crystal	symmetry	case	method	remark	result
Si$_{10}$Ge$_{45}$S$_{45}$ glass	-	-	ML-r²SCAN+rVV10	a learned potential made the glass	Young's modulus 37.0 GPa
Ba0.5Ca0.5Zr0.5Hf0.5O3/SrTiO3 on Sr0.5Pb0.5TiO3(001)	-	-	an ML model of a dielectric-dependent hybrid with spin–orbit coupling	this method failed a lab check	ΔE$_c$ (second layer relative to the first layer) -1.65 eV
CoTi$_2$S$_4$	C2/m	V$_{Co}^{0}$ defect, in the cobalt-rich limit	ML-DFT-r2SCAN	-	defect formation energy 0.14 eV
Hg0.5625Zn0.4375Te/In0.25Al0.75As0.75Sb0.25 on GaSb(001)	-	-	ML-HSE06 with spin–orbit coupling	this method failed a lab check	ΔE$_v$ (first layer relative to the second layer) 0.28 eV
film of Pd$_3$S(001) (Cmcm) on Bi$_2$Se$_3$(0001) (R-3m)	-	-	ML-r²SCAN+rVV10 with HSE06 band edges	this method failed a lab check	electron Schottky barrier -0.59 eV
manganous sulfide (MnS)	Pnma	(011) slab, from the bulk band edges	ML-r²SCAN+rVV10	-	valence band maximum below the vacuum level 5.83 eV
CuBe2AlS4	I-42m	temperature: 300	ML-DFT-r2SCAN	-	isotope-pure κ$_{ph}$ at T = 300 K, averaged over directions (BTE, r2SCAN) 19.1 W/m·K
YIr2 on Ge(111)	-	-	ML-DFT-r2SCAN	-	interfacial energy per unit area (γ$_{int}$) 0.28 J/m^2
Co$_2$FeSi(110) (Fm-3m) on V$_2$B$_3$(010) (Cmcm)	-	-	ML-r²SCAN+rVV10	this method failed a lab check	ideal work of separation 4.41 J/m^2
TbSnGe	Cmcm	-	ML-DFT-r2SCAN	-	intrinsic resistivity at 300 K 19.4 μΩ·cm
SrCu(010)	Cmcm	-	ML-DFT-r2SCAN	-	work function Φ 2.42 eV
ScPaTiO$_6$	P-31c	T/K = 300	ML-DFT-r2SCAN	-	isotopically pure κ$_{ph}$ 5.1 W/m·K
Si$_{0.94}$Sr$_{0.06}$O$_{1.484}$N$_{0.304}$ glass	-	-	an ML model of a learned potential	-	mass per unit volume 2.53 g/cm3
film of TbMg(110) (Pm-3m) on BeO(11-20) (P6$_3$mc)	-	-	ML-r²SCAN+rVV10 with HSE06 band edges	this method failed a lab check; 4f levels left out	electron Schottky barrier 4.29 eV
TiAl(101) on SrSnO3(001) (orthorhombic perovskite structure)	-	-	ML-r²SCAN+rVV10	this method failed a lab check	ideal work of separation 3.34 J/m^2
interface of Ga$_{0.4375}$In$_{0.5625}$As with Ga$_{0.125}$Al$_{0.875}$As, pseudomorphic on GaSb(001)	-	-	ML-HSE06 with spin–orbit coupling	this method failed a lab check	ΔE$_c$ (second layer relative to the first layer) 0.74 eV
YAgSe2	P212121	As on Se's site, in the growth that favours it most	ML-r²SCAN with HSE06 band edges	further charges may be stable	defect formation enthalpy with the Fermi energy at midgap 1.19 eV
Si$_{30}$Sb$_{22}$Te$_{27}$S$_{21}$ glass	-	-	ML-r²SCAN+D3	a learned potential made the glass	predicted gap without tail states 1.41 eV
Ca$_9$H$_{15}$NOS	P-1	-	ML-r²SCAN+rVV10	-	effective mass (holes) 5.3 mₑ
Zr$_5$Ti$_7$O$_{24}$	Pc	V$_{Zr}^{0}$ defect, in the zirconium-rich limit	ML-r²SCAN+rVV10	-	defect formation energy 14.83 eV
amorphous Cr67S18N15 at 2.175 g/cm³	-	-	ML-r²SCAN+rVV10	a learned potential made the glass	energy of formation -0.17 eV per atom
SrTe$_3$P$_4$O$_{15}$	P3	-	ML-DD-r²SCANH with spin-orbit coupling	-	predicted band-gap energy 5.45 eV
amorphous Ge42Sb28Se30	-	-	an ML model of a learned potential	-	mass per unit volume 5.16 g/cm3
Sc$_2$TiAl$_3$	R-3m	-	ML-DFT-r2SCAN	-	bulk modulus 94 GPa
amorphous SiO$_2$/HfO$_2$ with a mixed-oxide dipole layer (75% La, 25% Sr)	-	-	ML-DFT-r2SCAN	a learned potential made the glass; this method failed a lab check; the HfO2 is largely crystalline	shift in threshold voltage -0.815 V
Li$_2$ZnSiTe$_3$Se	Cm	-	ML-HSE06+D3	-	formation energy per atom -0.67 eV per atom
ThGeN(001)	P2$_1$/m	-	ML-DFT (LDA)	-	work function Φ 4.45 eV
ErLa$_2$O$_4$Br	P4/mmm	-	ML-DFT-HSE06	-	high-frequency dielectric constant ε$_∞$ 3.92
YScSb	I4/mmm	-	ML-r²SCAN+rVV10	-	shear modulus 43.3 GPa
Ba$_3$Lu$_5$B$_2$H$_3$O$_{12}$(013)	Imma	-	ML-DFT-r2SCAN	-	valence band maximum below the vacuum level 4.65 eV
Pt$_5$Ga$_3$ deposited on GaSb(001)	-	-	ML-DFT-r2SCAN	-	interfacial energy per unit area (γ$_{int}$) 0.32 J/m^2
Ba$_2$AlTe$_3$	C2/m	V$_{Te}^{0}$ defect, in the tellurium-rich limit	ML-r²SCAN+rVV10	-	defect formation energy 3.26 eV